Estimates, from a fitted model

For each compound: ML-estimated highest phonon frequency [cm⁻¹]; ML-estimated thermal conductivity [W/mK]; ML-estimated Young's modulus [GPa]; ML-estimated α_L [10⁻⁶ K⁻¹]; ML-estimated volume modulus [gigapascals]
HoMnS3 is 347 1.46 91 12.8 77
Ag2Mg2W3O12 is 916 1.89 108 10.4 108
HfFeTe4 is 222 1.72 55 12.9 32.6
Na4Fe3Ge3IO12 is 862 2.48 63 10.1 65
Fe2Ge3K2O10 (C2) is 910 3.46 69 11.7 57
lithium chlorate is 997 1.71 38.6 44.1 27.4
Cs2Ni3Te4 is 243 1.20 23.5 26.6 19.3
LiTeCN is 2208 3.02 17.2 22.4 15.3